Estimated by a model fitted to DFT

One Cu atom in an interstitial position directly beside Be occupying one Ga site in β-Ga2O3 was studied in ML-predicted HSE06, where its pair binding energy at total charge +2 equals 1 eV.